Machine-learning estimates, not calculations

[estimated HSE06] monoclinic ZrO2, Ca at a Zr site next to Hf in place of one Zr atom (remark: shallow levels aren't counted): transition level above valence band (0/-2) = 1.26 eV
[ML-predicted HSE06] beta-Si3N4, Ta substituting for Si paired with a single Fe atom replacing Si at nearest-neighbour distance (remark: shallow levels aren't counted): location of ε(-2/-3) above the valence band edge = 5.61 eV
[ML-HSE06] α-Al2O3 (space group R-3c), Be_Al-O_i complex (remark: shallow levels aren't counted): transition level above valence band (-1/-3) = 4.81 eV
[surrogate HSE06] fluorite CeO2, N_O-K_i pair (remark: shallow levels aren't counted): +5/+4 charge-state transition energy above the VBM = 1.41 eV